Estimated by a model fitted to DFT

estimated r2SCAN+rVV10 gives P6/mmm ScB2(11-20) on R-3m Bi4Se3(0001) a work of separation of 1.7 J/m². estimated r2SCAN+rVV10 gives Ir2Si(001) [Pnma] on an YSi2(11-20) [P6/mmm] substrate a work of separation of 3.4 J/m². estimated r2SCAN+rVV10 gives HfSe3(001) [P21/m] on an AgScO2(01-12) [R-3m] substrate a work of separation of 0.4 J/m². estimated r2SCAN+rVV10 predicts that ZrNi3(0001) [P63/mmc] on a LiGa(111) [Fd-3m] substrate has a work of separation of 1.8 J/m². estimated r2SCAN+rVV10 predicts that Zr3Te(100) [I-4] on an YP(100) [Fm-3m] substrate has a work of separation of 1.7 J/m². estimated r2SCAN+rVV10 predicts that ZnS(10-10) [P63mc] [4H polytype] on a SrBi2Ta2O9(110) [Cmc21] substrate has a work of separation of 0.9 J/m². estimated r2SCAN+rVV10 predicts that PtSi(011) [Pnma] on a Ti3AlC(111) [Pm-3m] substrate has a work of separation of 3.5 J/m². estimated r2SCAN+rVV10 predicts that Cs2PtCl6(110) [Fm-3m] on a La2SiO5(100) [P21/c] substrate has a work of separation of 0.4 J/m².